Estimated by a model fitted to DFT

Within ML-estimated r2SCAN+rVV10, tetragonal RbN₃(100) covered by hexagonal Ru(0001) (remark: this method failed a lab check: work of separation) is found to have a work of interfacial separation of 0.82 J m⁻². Im-3m K(100) on P63/mmc Os(10-11) was studied in ML-estimated r2SCAN+rVV10, where its work of interfacial separation equals 1.36 J m⁻². Within ML-estimated r2SCAN+rVV10, orthorhombic CrSBr(001) covered by cubic NbIr₃(110) (remark: this method failed a lab check: work of separation) is found to have a work of interfacial separation of 0.86 J m⁻². Au(001)/Ta-terminated ε-Fe2N-structured Ta₂N(101̄1) was studied in ML-estimated r2SCAN+rVV10 (remark: this method has passed no lab check, and failed one on pairs that react), where its work of separation (WoS) equals 4.18 J m⁻². Im-3m Ta(111) on Fd-3m HfMo2(111) was studied in ML-estimated r2SCAN+rVV10, where its work of interfacial separation equals 5.47 J m⁻². hexagonal Os(0001) covered by hexagonal TaB₂(101̄1) was studied in ML-estimated r2SCAN+rVV10, where its work of interfacial separation equals 4.13 J m⁻². Within ML-estimated r2SCAN+rVV10, cubic NdHg(100) covered by cubic Cu(111) is found to have a work of interfacial separation of 2.47 J m⁻². Within ML-estimated r2SCAN+rVV10, I4/mcm Ni2B(110) on P42/mnm SnO2(110) (remark: this method failed a lab check: work of separation) is found to have a work of interfacial separation of 2.04 J m⁻². Pmn21 WTe2(001) on Pm-3m NbO(100) was studied in ML-estimated r2SCAN+rVV10, where its work of interfacial separation equals 1.41 J m⁻². Within ML-estimated r2SCAN+rVV10, trigonal Hf₂N₂S(0001) covered by rhombohedral CuCrO₂(11̄02) is found to have a work of interfacial separation of 1.55 J m⁻². Within ML-estimated r2SCAN+rVV10, cubic NdPdBi(100) covered by tetragonal MoO₂(001) (remark: this method failed a lab check: work of separation) is found to have a work of interfacial separation of 1.87 J m⁻². Within ML-estimated r2SCAN+rVV10, Hf(0001)/C49-structured HfSi₂(111) (remark: this method has passed no lab check, and failed one on pairs that react) is found to have a work of separation (WoS) of 4.14 J m⁻². Cu(111) on Mo2C(101) (ζ-Fe2N structure) was studied in ML-estimated r2SCAN+rVV10 (remark: this method has passed no lab check, and failed one on pairs that react), where its work of separation (WoS) equals 3.25 J m⁻². Within ML-estimated r2SCAN+rVV10, R3m GeTe(11-20) on P-3m1 SrMg2N2(10-11) is found to have a work of interfacial separation of 0.6 J m⁻². Within ML-estimated r2SCAN+rVV10, hexagonal Ta₂GaC(0001) covered by cubic ErAs(100) is found to have a work of interfacial separation of 2.68 J m⁻². CuPd(110)/bixbyite-structured Sc₂O₃(110) was studied in ML-estimated r2SCAN+rVV10 (remark: this method failed a lab check: a work of adhesion's change between two substrates), where its work of separation (WoS) equals 1.21 J m⁻². Within ML-estimated r2SCAN+rVV10, tetragonal ZnAl₂Se₄(001) covered by cubic ZrMo₂(100) (remark: this method failed a lab check: work of separation) is found to have a work of interfacial separation of 2.52 J m⁻². monoclinic Ta₆S(101̄) covered by cubic LaMg₂(110) was studied in ML-estimated r2SCAN+rVV10, where its work of interfacial separation equals 2.42 J m⁻². orthorhombic SnS(100) covered by orthorhombic PdSi(011) was studied in ML-estimated r2SCAN+rVV10 (remark: this method failed a lab check: work of separation), where its work of interfacial separation equals 0.82 J m⁻². Within ML-estimated r2SCAN+rVV10, Pm-3m NiAl(110) on Pm-3n V3Sb(110) is found to have a work of interfacial separation of 4.39 J m⁻². cubic LiBr(110) covered by cubic FeCo(110) was studied in ML-estimated r2SCAN+rVV10 (remark: this method failed a lab check: work of separation), where its work of interfacial separation equals 0.64 J m⁻². Within ML-estimated r2SCAN+rVV10, I41md TaP(103) on P-1 HfZrO4(001) [baddeleyite (001)] (remark: this method failed a lab check: work of separation) is found to have a work of interfacial separation of 1.13 J m⁻². Within ML-estimated r2SCAN+rVV10, tetragonal IrO₂(110) covered by TiSi₂(001) (Cmcm) is found to have a work of interfacial separation of 3.42 J m⁻². rhombohedral CuInO₂(011̄2) covered by tetragonal Sn(101) was studied in ML-estimated r2SCAN+rVV10 (remark: this method failed a lab check: work of separation), where its work of interfacial separation equals 1.02 J m⁻². Within ML-estimated r2SCAN+rVV10, W(111) (Im3̄m) covered by orthorhombic Pd₃Te₂(110) is found to have a work of interfacial separation of 3.85 J m⁻². monoclinic Pt₅Se₄(001) covered by orthorhombic YGe(001) was studied in ML-estimated r2SCAN+rVV10, where its work of interfacial separation equals 1.82 J m⁻². Within ML-estimated r2SCAN+rVV10, tetragonal Ba₃TiS₅(001) covered by cubic LaPd₃(100) (remark: this method failed a lab check: work of separation) is found to have a work of interfacial separation of 1.3 J m⁻². monoclinic MoO₂(010) covered by rhombohedral Zr₃O(0001) was studied in ML-estimated r2SCAN+rVV10, where its work of interfacial separation equals 4.33 J m⁻². Within ML-estimated r2SCAN+rVV10, Ag(111)/scheelite-structured PbWO₄(001) (remark: this method failed a lab check: a work of adhesion's change between two substrates) is found to have a work of separation (WoS) of 0.58 J m⁻². cubic Ni₃Si(100) covered by cubic Ca(111) was studied in ML-estimated r2SCAN+rVV10, where its work of interfacial separation equals 2.81 J m⁻². Within ML-estimated r2SCAN+rVV10, tetragonal Cu₂CdGeTe₄(001) covered by cubic LuMg(110) (remark: this method failed a lab check: work of separation) is found to have a work of interfacial separation of 1.95 J m⁻². Pm-3m CsAu(100) on Fd-3m CoCr2O4(100) was studied in ML-estimated r2SCAN+rVV10, where its work of interfacial separation equals 1.78 J m⁻².